Surrogate-model predictions

When a (131)-oriented Pd$_{6}$Au$_{5}$As surface (Cmmm, No. 65) is calculated with ML-DFT (r2SCAN), the E$_{vac}$ − E$_{F}$ is 5.07 eV.
We ran ML-DFT (r2SCAN) on amorphous Si75La20Ta5 oxide (remark: a learned potential made the glass) and found that its ΔE$_{f}$ is -3.07 eV/atom.
When AlIrO$_{3}$ (R3m, No. 160) is calculated with ML-DFT (r2SCAN), the enthalpy of formation is -1.94 eV/atom.
When a dilute Mo solute in Al (Fm-3m) is calculated with ML-DFT (r2SCAN), the enthalpy of solution from the pure element is -0.88 eV.
When a (301)-oriented Fe$_{3}$Ge$_{2}$ surface (P4/mbm, No. 127) is calculated with ML-DFT (PBEsol), the E$_{vac}$ − E$_{F}$ is 4.69 eV.
When the interface between Pt(111) and Ni$_{2}$B(112) is calculated with ML-r2SCAN+rVV10 (remark: this method failed a lab check), the reversible work per unit area to separate the interface into two free surfaces is 4.16 J/m^2.
We ran ML-r2SCAN+rVV10 on GdZnTe (Pnma, No. 62) and found that its estimated energy band gap is 0.00 eV.
We ran ML-r2SCAN+rVV10 on a-SiS (atomic ratio Si:S = 39:61) (remark: a learned potential made the glass) and found that its energy of formation is -0.54 eV/atom.
We ran ML-r2SCAN+rVV10 on PdTaP2S6 (P21/c) and found that its K$_{0}$ is 27.9 GPa.
When a (001)-oriented Ba$_{8}$In$_{6}$O$_{17}$ surface (C2/m, No. 12) (from the bulk band edges) is calculated with ML-DFT (r2SCAN), the ionization potential is 4.35 eV.
We ran ML-DFT (r2SCAN) on the LaPt$_{5}$–InAlAs$_{2}$(001) interface and found that its interfacial energy per unit area (γ$_{int}$) is 0.31 J/m^2.
When the (11-20) surface of Ba3LaCrO6 (R-3c) (from the bulk band edges) is calculated with ML-DFT (r2SCAN), the ionization potential is 2.57 eV.
When Al$_{2}$IrN$_{2}$ (I4/mmm, No. 139) is calculated with ML-DFT (r2SCAN), the estimated energy band gap is 0.00 eV.
When a PtTe$_{2}$ contact to ML Bi$_{2}$Te$_{3}$ is calculated with ML-r2SCAN+rVV10, the W$_{ad}$ (unrelaxed) is 0.28 J/m^2.
When the Nb$_{3}$Pb–InAlP$_{2}$(001) interface is calculated with ML-r2SCAN with HSE06 band edges (remark: this method failed a lab check), the Schottky barrier Φ$_{n}$ is 1.05 eV.
We ran ML-r2SCAN, without spin-orbit coupling, over all directions on Zn5Si5P4N6 (P63/mmc) and found that its effective mass of electrons is 0.49 m0.
We ran ML-DFT (r2SCAN) on a (0001)-oriented Y$_{2}$(SO$_{4}$)$_{3}$ surface (R$\bar{3}$c, No. 167) (from the bulk band edges) and found that its ionization potential is 7.56 eV.
When Ba$_{4}$In$_{2}$BiSb$_{6}$Ir$_{6}$ (C2, No. 5) is calculated with ML-DFT (r2SCAN), the resistivity ρ at 300 K is 97 micro-ohm cm.
When a-GaSiTeSe (atomic ratio Ga:Si:Te:Se = 9:6:47:38) is calculated with ML-r2SCAN+D3 (remark: a learned potential made the glass), the ΔE$_{f}$ is -0.12 eV/atom.
When Ga$_{0.875}$Al$_{0.125}$N/Al$_{0.9375}$In$_{0.0625}$N, pseudomorphic on GaN(10$\bar{1}$0) is calculated with ML-HSE06 + spin-orbit coupling (remark: this method failed a lab check), the conduction band lineup (In$_{0.0625}$Al$_{0.9375}$N measured from Al$_{0.125}$Ga$_{0.875}$N) is 0.69 eV.
When a-GeTeSeS (atomic ratio Ge:Te:Se:S = 12:12:15:61) is calculated with ML-r2SCAN with HSE06's shift (remark: a learned potential made the glass; this method failed a lab check), the estimated E$_{Tauc}$ is 1.64 eV.
When a-GeSbTe (atomic ratio Ge:Sb:Te = 22:27:51) is calculated with ML-r2SCAN+rVV10 (remark: a learned potential made the glass), the material density is 5.74 g/cm^3.
We ran ML-r2SCAN with HSE06's shift on amorphous Si79Bi21 oxide (remark: a learned potential made the glass; this method failed a lab check) and found that its estimated E$_{Tauc}$ is 4.86 eV.
When Bi2Sr3Cu2Ge2S10 (C2/m) is calculated with ML-hybrid DFT (HSE06), the estimated energy band gap is 1.85 eV.